These calculated values have been blurred a little, so none is exact.

The diffusion activation energy obtained with approximate r2SCAN for the Al–vacancy pair moving on the W sublattice in W (wolfram) is 5.48 eV.
With the approximate r2SCAN with HSE06 band edges functional, the p-type Schottky barrier height for SrVO3 on AlP(110) (remark: this method failed its lab check) works out to 0.76 eV.
For the lowest energy found relative to the nearest-neighbour configuration for defects 3.85 Å apart in charge state 0 of the F–Li complex (FO–LiZn) in InGaZnO₄ (indium gallium zinc oxide) (P2/m, alloy with ordered site occupancy), approximate r2SCAN yields 0.18 eV.
System: a (11-22) grain boundary in Ru with C in hole 3; functional: approximate r2SCAN; GB segregation energy E_seg per defect: 0.15 eV.
The approximate HSE06+SOC result for the dopant segregation energy referenced to the bulk of interstitial Ga in the amorphous film of an a-Ti₀.₅₀Ge₀.₅₀/Ge contact (site 1, coordinated by 4 Ge, sample 4) is 0.12 eV.
Next is Cl on O's site next to a vacancy of O in monoclinic ZrO2 (P21/c), where approximate HSE06 puts the E_CBM - E(0/−) at about -0.06 eV.
The approximate r2SCAN value of the E(4+/3+) - E_VBM for Hf on Si's site next to N on O's site in alpha-quartz SiO2 (P3221) (remark: the host may rearrange around Hf_Si–N_O(+4); Hf_Si–N_O(+4) may not be converged; Hf_Si–N_O(+3) may not be converged) is -0.9 eV.
